Rough figures, taken from calculations and perturbed at random

1. monoclinic Ga2O3, one Fe atom in place of a host Ga atom paired with one C atom in place of a host O atom at nearest-neighbour distance: approximate HSE06 -1/-2 level below the conduction band minimum -0.22 eV
2. bulk 2H-WSe2, Ta_W substitution paired with a missing W atom: approximate HSE06 association energy for Ta_W(-1) + v_W(-1) → Ta_W–v_W(-2) -0.22 eV
3. w-AlN, first-neighbour pair formed by C substituting for N and Li occupying one Al site: approximate HSE06 (remark: C_N–Li_Al can rearrange into a lower defect) -1/-2 level relative to the VBM 2.47 eV
4. tetragonal SrTiO3 in I4/mcm, nearest-neighbour pair of Al on the Ti sublattice and a single La atom replacing Sr: approximate HSE06 (remark: sensitive to the host's soft mode; the perfect host can distort, which the reference lacks) equilibrium binding energy at mid-gap -0.22 eV
5. wurtzite GaN in P63mc, B on Ga's site next to Li on Ga's site: approximate HSE06 (remark: the host may rearrange around B_Ga–Li_Ga(+1)) binding energy of the pair in charge state +1 0.3 eV
6. alpha-Al2O3 in R-3c, Ga on the Al site paired with substitutional La on the Al sublattice: approximate HSE06 binding energy when E_F lies at the valence band's top 0.15 eV
7. 4H-SiC, B_Si-Ga_Si complex: approximate HSE06 position of the 0/-1 level above the VBM 0.22 eV
8. alpha-quartz SiO2 in P3221, nearest-neighbor pair of F on the O site and C at a Si site: approximate HSE06 defect-pair binding energy for C_Si(0) + F_O(+1) → C_Si–F_O(+1) 2.45 eV
9. tungstenite (WS2) in P63/mmc, Cl_S-Cl_S complex: approximate HSE06 pair binding energy at total charge +1 0.24 eV
10. B3 AlAs, Te at a site normally held by As immediately neighbouring Te substituting for As: approximate HSE06 pair binding energy at total charge +2 -0.56 eV
11. monoclinic ZrO2, Ti_Zr-F_i complex: approximate HSE06 (remark: Ti_Zr–F_i can rearrange into a lower defect; F_i can rearrange into a lower defect) Fermi-level-dependent binding energy at the conduction band's bottom -0.24 eV
12. polar orthorhombic HfO2, nearest-neighbor pair of Zr substituting for Hf and Ti replacing a Hf atom: approximate HSE06 (remark: the host may rearrange around Ti_Hf(+2)) binding energy of the +2 complex -0.44 eV
13. C-type Sc2O3, interstitial H with substitutional N on the O site as its nearest neighbour: approximate HSE06 pair binding energy (N_O(-1) + H_i(+1) → N_O–H_i(0)) 1.6 eV
14. crystalline InGaZnO4, with Ga and Zn ordered in rows, substitutional N on the O site adjacent to the Zn vacancy: approximate HSE06 (remark: N_O–v_Zn(+3) can rearrange into a lower defect; the host may rearrange around N_O–v_Zn(+3); N_O–v_Zn can rearrange into a lower defect; N_O(+4) may not be converged) binding energy (positive if they attract) (N_O(+4) + v_Zn(-1) → N_O–v_Zn(+3)) 5.22 eV
15. rock-salt MgO, B on Mg's site next to a vacancy of Mg: approximate HSE06 energy lowering upon pairing, B_Mg(+1) + v_Mg(+1) → B_Mg–v_Mg(+2) 0.7 eV
16. MoS2 in P63/mmc, Na migration by the interstitial mechanism, bulk 2H, charge +1: approximate HSE06 (remark: r2SCAN's barrier changed by -0.16 eV from the smaller supercell to the larger, so it may not be converged in the cell's size) migration barrier (within the (0 0 1) plane) 1.34 eV
17. zinc-blende ZnTe, He interstitial, q = 0: approximate r2SCAN migration barrier (in all three dimensions) 0.9 eV
18. Ru in P63/mmc, vacancy-mediated Ge_Ru (V_Ru partner), hcp: approximate r2SCAN activation energy for migration (in all three dimensions) 1.72 eV
19. zinc-blende SiGe, F_i interstitial beside the Si vacancy, an ordered alloy: approximate HSE06 (remark: v_Si–F_i(0) can rearrange into a lower defect; F_i(+1) can rearrange into a lower defect; F_i can rearrange into a lower defect) binding energy of the 0 complex 1.79 eV
20. wurtzite ZnO, Cu on the Zn site paired with S replacing an O atom: approximate HSE06 (remark: Cu_Zn–S_O(+4) may not be converged; Cu_Zn–S_O can rearrange into a lower defect; the host may rearrange around S_O(+2)) binding energy (positive if they attract) (Cu_Zn(+1) + S_O(+2) + h⁺ → Cu_Zn–S_O(+4)) 1.07 eV
21. germanium, C_Ge-Li_i complex: approximate HSE06 stabilization energy of the pair in C_Ge(0) + Li_i(+1) → C_Ge–Li_i(+1) -0.29 eV
22. In2O3, Ru on interstitial sites with charge +4, bixbyite, unpaired electrons: 2: approximate r2SCAN (remark: The lowest form's or the saddle's largest moves, in the smaller cell and then in HSE06, add up to over 0.8 Å, so HSE06's value is less sure) rate-limiting migration barrier (in all three dimensions) 2.26 eV
23. hafnon, HfSiO4, substitutional P on the Si sublattice: approximate HSE06 (remark: some electrons of P_Si(-3) may be the host's own; some electrons of P_Si(-5) may be the host's own; P_Si(-5) may not be converged) -3/-5 level, VBM-referenced 6.78 eV
24. HfZrO4 in Pc, La occupying one Zr site with the N-on-O substitution as its nearest neighbour, an ordered alloy: approximate HSE06 reaction energy gain for La_Zr(-1) + N_O(+2) → La_Zr–N_O(+1) 0.72 eV